To the reader: each result here is what a machine-learned model estimates the named functional would give, not a calculation or measurement. Some random noise has been added.

Using ML-estimated HSE06, we find that the association energy (energy released on pairing, with all species neutral) for β-Ga2O3 containing substitutional Au on the Ga site and P substituting for O as nearest neighbours is 1.3 eV.
The ML-estimated r2SCAN data give the segregation energy (minimum dopant energy over interface sites minus its energy within the semiconductor) for the Na interstitial at an interface site in the TaSi2/Ge(110) stack (remark: an idealized interface) as -1.57 eV.
In the case of an interstitial Fe atom and W occupying one Ge site side by side in Ge (Fd-3m), the neutral-state binding energy from ML-estimated HSE06 is 2.31 eV.
What does ML-estimated HSE06 give for the defect-defect binding energy of a defect pair in WSe2 (P63/mmc) with La on the W sublattice next to the W vacancy (remark: all defects neutral)? 0.8 eV.
For a single Sb atom replacing Ge at the junction of ZrC and Ge(110) (remark: an idealized interface), ML-estimated r2SCAN gives the segregation energy (energy change on moving the dopant from inside the semiconductor to its most stable interface site) as -1.2 eV.
According to ML-estimated HSE06, the pair binding strength (energy by which the neutral pair lies below its separate neutral constituents) for a single B atom replacing Hf in the first coordination shell of an interstitial C atom in polar orthorhombic HfO2 equals 3.76 eV.
The segregation energy (final minus initial energy as the dopant leaves the semiconductor interior for the best interface site) that ML-estimated r2SCAN assigns to C occupying one Si site placed at the amorphous Zn0.7Zr0.3O1.3-on-Si(001) interface (remark: an idealized interface; a learned potential made the glass) is -1.11 eV.
Our ML-estimated HSE06 estimate of the neutral-pair binding energy for Al2O3 (R-3c) containing the Nb_i defect and one W atom in place of a host Al atom as nearest neighbours is 3.4 eV.
Our ML-estimated HSE06 estimate of the sequential binding energy (energy with which the preformed neutral cluster holds one further neutral interstitial) for a single Ni interstitial trapped by the Al4V cluster in germanium is 1.9 eV.
Next is the C49-TiSi2/SiGe(110) interface with Na at an interstitial site (remark: an idealized interface), where ML-estimated r2SCAN puts the interfacial dopant segregation energy at -1.3 eV.
Checked the ML-estimated HSE06 binding energy (neutral pair relative to its separate neutral parts, positive if bound) for Zn on the Si sublattice paired with an interstitial W atom at nearest-neighbour distance in SiGe (F-43m) and got 2.18 eV.
The ML-estimated HSE06 data give the association energy (energy released on pairing, with all species neutral) for the nearest-neighbour pair of the Hf_i defect and Cr at an interstitial site in BN (F-43m) as about 1.56 eV.
Question: For the Y_Ge substitutional defect and substitutional Hf on the Ge site on neighbouring sites in SiGe, ordered as zinc blende (the real alloy is random), what is the pair binding energy (energy of the isolated neutral defects minus that of the neutral pair) in ML-estimated HSE06? Answer: 2.1 eV.
This section concerns Sn occupying one Si site at the interface that Si(001) forms with ScPt3 (relaxed from COD 1523300) (remark: an idealized interface), whose segregation energy (minimum dopant energy over interface sites minus its energy within the semiconductor) in ML-estimated r2SCAN is -0.68 eV.
In this work, the neutral-pair binding energy for one Li atom in an interstitial position and a single Sc atom replacing Cu side by side in Cu2O (Pn-3m) at the ML-estimated HSE06 level is 1.6 eV.
